Y5Ru4Cu (space group P4/mmm) by ML-r2SCAN => Drude plasma energy ħΩ_p 5.26 eV
HfAg14Sn (space group P-43m) by ML-r2SCAN => Drude plasma energy ħΩ_p 4.07 eV
Zr2Co2Cu2GePd (space group Cmm2) by ML-r2SCAN => Drude plasma energy ħΩ_p 2.62 eV
Eu3In2P4 (space group C2/c) by ML-r2SCAN => Drude plasma energy ħΩ_p 0.28 eV
TiV2Cr (space group Fm-3m) by ML-r2SCAN => Drude plasma energy ħΩ_p 4.89 eV
Zr2Cd2Bi2Sb (space group P1) by ML-r2SCAN => Drude plasma energy ħΩ_p 3.06 eV
Gd2TaZn3FePt3 (space group Imm2) by ML-r2SCAN => Drude plasma energy ħΩ_p 2.58 eV
La2AgBi (space group P4/mmm) by ML-r2SCAN+rVV10 => Drude plasma energy ħΩ_p 3.23 eV
RhAuBi6 (space group C2/m) by ML-r2SCAN+rVV10 => Drude plasma energy ħΩ_p 3.18 eV
CaTaO3 (space group Pm-3m) by ML-r2SCAN, from the Fermi surface => average unscreened plasma frequency 4.99 eV
ZrZn2 (space group Fd-3m) by ML-r2SCAN => Drude plasma energy ħΩ_p 3.95 eV
Ca2NiRuO6 (space group C2/m) by ML-r2SCAN+U+rVV10 => Drude plasma energy ħΩ_p 1.33 eV
LaPd6Ru4 (space group P-6m2) by ML-r2SCAN => Drude plasma energy ħΩ_p 3.40 eV
K2Rb6Cu3Si4As9Rh16 (space group I4/mmm) by ML-r2SCAN => Drude plasma energy ħΩ_p 2.60 eV
Ta2Ti9VSnSb3 (space group Cm) by ML-r2SCAN => Drude plasma energy ħΩ_p 1.60 eV
Er4GeS2 (space group Cmcm) by ML-r2SCAN => Drude plasma energy ħΩ_p 2.51 eV
Ca4Ir7Sb6 (space group Im-3m) by ML-r2SCAN => Drude plasma energy ħΩ_p 2.46 eV
Mn6V3Se13 (space group P3m1) by ML-r2SCAN => Drude plasma energy ħΩ_p 1.28 eV
Y8SnGeSe3S3 (space group R-3m) by ML-r2SCAN, from the Fermi surface => average unscreened plasma frequency 3.42 eV
TiZn3 (space group Pm-3m) by ML-r2SCAN => Drude plasma energy ħΩ_p 4.34 eV
MnGa3P (space group Pm-3m) by ML-r2SCAN => Drude plasma energy ħΩ_p 3.69 eV
TiTaMn6 (space group Pmm2) by ML-r2SCAN => Drude plasma energy ħΩ_p 1.91 eV
Ba3Au8 (space group C2/m) by ML-r2SCAN => Drude plasma energy ħΩ_p 3.47 eV
Ba3AsO (space group Pm-3m) by ML-r2SCAN+rVV10 => Drude plasma energy ħΩ_p 3.52 eV